Predictions of a model fitted to DFT for possibly hypothetical materials (not first-principles results)

1. β-Ga2O3/β-Al1.5In0.5O3 heterojunction, pseudomorphic on β-Al0.75Ga1.25O3(−201): an ML model of a dielectric-dependent hybrid + spin-orbit coupling (remark: this method failed a lab check) conduction band offset Ec(second layer) − Ec(first layer) 0.94 eV
2. Be4GeBPS5 in Pmn21: ML-DFT-r2SCAN optical permittivity ε_opt 6.71
3. ZrPd3 on GaN(10-10): ML-r2SCAN with HSE06 band edges (remark: this method failed a lab check) electron Schottky barrier 0.93 eV
4. R-3c LaAlO3(11-20) on Pbca ThO2(010): ML-r2SCAN+rVV10 with HSE06 band edges valence band offset Ev(film) − Ev(substrate) 0.25 eV
5. non-crystalline Ge55Si45: ML-r2SCAN+rVV10 (remark: a learned potential made the glass) Young's modulus of elasticity 97 GPa
6. monoclinic TiLi5O3 in C2/m, monoclinic: ML-DFT-r2SCAN (remark: without LO-TO splitting) maximum zone-center phonon frequency (no LO-TO splitting) 715 cm⁻¹
7. tellurium in titanium at 400 K: ML-DFT-r2SCAN grain-boundary segregation free energy ΔG_seg -0.47 eV
8. orthorhombic In2BaSb4 in Pnma, orthorhombic, Ba_In, in the growth regime where the defect forms most readily: ML-r2SCAN+rVV10 with HSE06 band edges (remark: further charges may be stable) formation energy for EF in the middle of the band gap 1.58 eV
9. Ir3Hf on amorphous HfSiO4: ML-DFT-r2SCAN (remark: a learned potential made the glass) work of separation W_sep without relaxation 1.77 J m⁻²
10. non-crystalline Se49Si35Te16: ML-r2SCAN with HSE06's shift (remark: a learned potential made the glass; this method failed a lab check) estimated Tauc gap 2.00 eV
11. non-crystalline Lu2O3-ZnO-Al2O3-B2O3 (36.1 mol% ZnO, 17.2 mol% Al2O3 and 9.8 mol% B2O3, balance Lu2O3): ML-r2SCAN+rVV10 (remark: a learned potential made the glass) mass per unit volume 6.76 g/cc
12. face-centered cubic nickel, dilute Mo impurity: ML-DFT-r2SCAN impurity solution energy relative to its pure element 0.09 eV
13. β-In0.25Ga1.75O3/β-Al0.25In0.25Ga1.5O3 heterojunction, pseudomorphic on β-Al0.5In0.5GaO3(010): an ML model of a dielectric-dependent hybrid + spin-orbit coupling (remark: this method failed a lab check) valence band offset Ev(first layer) − Ev(second layer) -0.06 eV
14. Ge(110) with a Zr5Pb3 overlayer: ML-r2SCAN with HSE06 band edges (remark: this method failed a lab check) electron Schottky barrier 0.54 eV
15. CeV2Fe2NiF18 in Fm-3m: ML-r2SCAN+U and HSE06 optical permittivity ε_opt 2.45
16. monoclinic Ti5NbSe8 in C2/m, monoclinic: ML-DFT-HSE06 estimated Eg 0.00 eV
17. film of AlInN2(100) (Pmc2_1) [wurtzite (11-20)] on MoS2(0001) (P6_3/mmc): ML-r2SCAN+rVV10 (remark: this method failed a lab check) W_sep 0.49 J m⁻²
18. rhombohedral TbKS2 in R-3m, rhombohedral, Vac_S: ML-DD-RSH-CAM (remark: further charges may be stable; 4f levels left out) (+1/0) CTL above the VBM 3.40 eV
19. K(110)/SrSnO3(001) (orthorhombic perovskite structure) interface: ML-r2SCAN+rVV10 (remark: this method failed a lab check) W_sep 1.11 J m⁻²
20. MnInAlSe4 in I-4, at 300 K: ML-r2SCAN+rVV10 isotopically pure lattice thermal conductivity 5.2 W m⁻¹ K⁻¹
21. Nb2TeO6 in P42/mnm: ML-DFT-r2SCAN estimated Eg 0.09 eV
22. tetragonal Cr2YCP2 in P4/mmm, tetragonal: ML-DFT-r2SCAN shear modulus 90 GPa
23. tetragonal Ga4MnBeSe8 in P-4, tetragonal, (001)-oriented surface, from the bulk band edges: ML-DFT-HSE06 ionization potential 6.78 eV
24. monoclinic MoNi6V5O20 in P2/c, monoclinic: ML-r2SCAN+U formation energy per atom -1.92 eV atom⁻¹